Surrogate-model predictions

surrogate DFT-HSE06 run on zinc-blende GaP, complex of In at the Ga position and S at the P position finished: binding energy E_b (n-type limit, E_F = E_c, energy cost of separating the pair) = 0.1 eV
ML-predicted DFT-HSE06 run on α-GaN, complex of Hf at the Ga position and an interstitial Cl atom (remark: shallow levels aren't counted) finished: (2+/1+) level's depth below the conduction band minimum = 1.4 eV
ML-predicted DFT-HSE06 run on α-Al2O3 in R-3c, rhombohedral, complex of Zn at the Al position and interstitial O (remark: shallow levels aren't counted) finished: (1−/3−) level's depth below the conduction band minimum = 3.46 eV
ML-DFT-HSE06 run on monoclinic Ga2O3, complex of Y at the Ga position and interstitial Ga finished: binding energy E_b (Y_Ga[0] + Ga_i[1+] -> (Y_Ga–Ga_i)[1+], energy cost of separating the pair) = 0.23 eV
ML-predicted DFT-HSE06 run on monoclinic ZrO2 in P21/c, In on Zr's site next to K on Zr's site (remark: shallow levels aren't counted) finished: (1+/0) level relative to the valence band maximum = 0.42 eV
ML-predicted DFT-HSE06 run on 4H-SiC in P63mc, Ge on C's site next to Pd on C's site (remark: shallow levels aren't counted) finished: (1+/0) level relative to the valence band maximum = 1.35 eV
ML-estimated DFT-r2SCAN run on diamond-cubic Ge, Ge-vacancy-assisted migration of Ge-site Sn, doubly negative finished: migration barrier = 1.17 eV
estimated DFT-HSE06 run on tetragonal rutile SnO2, complex of a missing Sn atom and an interstitial Co atom finished: binding energy E_b (v_Sn[0] + Co_i[2+] -> (v_Sn–Co_i)[2+], energy cost of separating the pair) = 2.88 eV
ML-DFT-HSE06 run on α-quartz GeO2 in P3_121, trigonal, complex of a Ge antisite on the O site and La at the Ge position finished: binding energy E_b (Fermi level at the host's own trapped hole's level, energy cost of separating the pair) = 3.98 eV
ML-predicted DFT-HSE06 run on ZrHfO4 in Pc, monoclinic, complex of B at the Zr position and Lu at the Zr position, an ordered alloy (remark: shallow levels aren't counted) finished: (0/2−) level's depth below the conduction band minimum = 4.18 eV
ML-DFT-HSE06 run on zinc-blende GaAs, complex of Sr at the Ga position and an interstitial C atom (remark: shallow levels aren't counted) finished: (0/1−) level relative to the valence band maximum = 0.61 eV
surrogate DFT-HSE06 run on monoclinic HfO2 in P21/c, Li on Hf's site next to Nb on Hf's site (remark: shallow levels aren't counted) finished: (1+/0) level's depth below the conduction band minimum = 4.77 eV
ML-estimated DFT-HSE06 run on sinoite (Si2N2O), complex of Ta at the Si position and Zr at the Si position finished: binding energy E_b (Ta_Si[1−] + Zr_Si[0] -> (Ta_Si–Zr_Si)[1−], energy cost of separating the pair) = 0.81 eV
ML-estimated DFT-HSE06 run on C-type Y2O3, complex of Lu at the Y position and Si at the Y position finished: binding energy E_b (Lu_Y[1−] + Si_Y[2−] -> (Lu_Y–Si_Y)[3−], energy cost of separating the pair) = 0.16 eV
ML-predicted DFT-HSE06 run on ZnGaInO4 in P2/m, monoclinic, complex of Al at the In position and an O antisite on the Zn site, an ordered alloy (remark: shallow levels aren't counted) finished: (2+/1+) level relative to the valence band maximum = 1.11 eV
ML-estimated DFT-r2SCAN run on rock-salt ZrN, Zr-vacancy-assisted migration of Zr-site P finished: migration barrier = 3.2 eV
ML-estimated DFT-HSE06 run on zincite (ZnO), complex of Fe at the Zn position and Si at the Zn position finished: binding energy E_b (E_F = E_v + E_g/2, energy cost of separating the pair) = -0.45 eV
surrogate DFT-r2SCAN run on CdTe in F-43m, Co migration by the interstitial mechanism, zinc-blende, charge +1 finished: migration barrier = 0.48 eV
ML-predicted DFT-HSE06 run on Si-I, complex of a vacancy and an interstitial Co atom (remark: shallow levels aren't counted) finished: (0/1−) level relative to the valence band maximum = 0.68 eV
ML-DFT-HSE06 run on cuprite Cu2O, interstitial Al diffusion, triply positive finished: migration barrier = 0.79 eV
ML-DFT-HSE06 run on hexagonal La2O3 in P-3m1, trigonal, complex of Fe at the La position and Ge at the La position finished: binding energy E_b (neutral defects, energy cost of separating the pair) = 1.67 eV
ML-DFT-HSE06 run on wurtzite AlN in P63mc, As on N's site next to Sr on Al's site (remark: shallow levels aren't counted) finished: (3+/2+) level relative to the valence band maximum = 0.97 eV
ML-predicted DFT-HSE06 run on alpha-quartz SiO2 in P3221, Se on O's site next to interstitial N finished: binding energy E_b (Se_O[0] + N_i[1−] -> (Se_O–N_i)[1−], energy cost of separating the pair) = 0.24 eV
ML-predicted DFT-HSE06 run on zinc-blende ZnSe, complex of Sn at the Zn position and Sr at the Zn position finished: binding energy E_b (neutral defects, energy cost of separating the pair) = 0.1 eV
ML-DFT-HSE06 run on cubic BAs in F-43m, Sb on B's site next to interstitial C finished: binding energy E_b (neutral defects, energy cost of separating the pair) = 0.66 eV
estimated DFT-HSE06 run on bixbyite In2O3 in Ia-3, P on O's site next to W on In's site finished: binding energy E_b (E_F = E_v + E_g/2, energy cost of separating the pair) = -0.61 eV
surrogate DFT-r2SCAN run on zinc-blende AlAs, As-vacancy-assisted migration of As-site S, singly negative finished: migration barrier = 2.65 eV
ML-estimated DFT-HSE06 run on β-Si3N4 in P63/m, Si on N's site next to Sn on Si's site finished: binding energy E_b (p-type limit, E_F = E_v, energy cost of separating the pair) = 3.05 eV
estimated DFT-HSE06 run on 2H-MoS2 in P63/mmc, B on Mo's site next to Hf on Mo's site (remark: shallow levels aren't counted) finished: (0/1−) level relative to the valence band maximum = 0.19 eV
ML-predicted DFT-HSE06 run on CuAu-I ordered GaInAs2 in P-4m2, tetragonal, complex of Zr at the In position and an interstitial Ni atom, an ordered alloy finished: binding energy E_b (Zr_In[1+] + Ni_i[0] -> (Zr_In–Ni_i)[1+], energy cost of separating the pair) = 0.12 eV
estimated DFT-HSE06 run on cubic CaF2, complex of Y at the Ca position and an interstitial Co atom finished: binding energy E_b (n-type limit, E_F = E_c, energy cost of separating the pair) = 0.19 eV
ML-estimated DFT-HSE06 run on HfSiO4 in I4_1/amd, tetragonal, complex of Sc at the Si position and an interstitial Fe atom (remark: shallow levels aren't counted) finished: (0/1−) level relative to the valence band maximum = 4.61 eV